Estimates, from a fitted model

# ML-estimated E_g [eV]; ML-estimated formation enthalpy per atom [eV/at.]
Ti$_{0.97}$Mg$_{0.03}$O$_{2}$ = 3.21, -3.26
KTeCl$_{4}$ (P2$_{1}$/c, no. 14) = 2.80, -1.21
LiCaAs = 1.79, -1.16
CsV(SeO$_{4}$)$_{2}$ = 2.48, -1.49
Pr$_{4}$H$_{6}$S$_{4}$Pt = 1.84, -1.38
Si21.11Bi4.89Se38 = 1.49, -0.50
CaGaPO (P6$_{3}$mc, no. 186) = 2.68, -1.86
DyV$_{2}$TmO$_{8}$ (I4$_{1}$/amd, no. 141) = 3.60, -3.17
TmKCdSe$_{3}$ = 2.51, -1.52
Tl2AlGaSe4 = 1.72, -0.73
TlNiBr$_{3}$ = 2.17, -0.80
KZn2ScBr2O3 = 5.20, -2.26
C$_{16}$H$_{22}$Br$_{5.4}$I$_{0.6}$F$_{2}$N$_{2}$Sn = 2.51, -0.25
Eu(AlSe$_{2}$)$_{2}$ = 2.78, -1.51
Rb$_{2}$La$_{2}$Sb$_{2}$S$_{9}$ = 2.30, -1.28
GdInOS$_{2}$ = 2.21, -2.02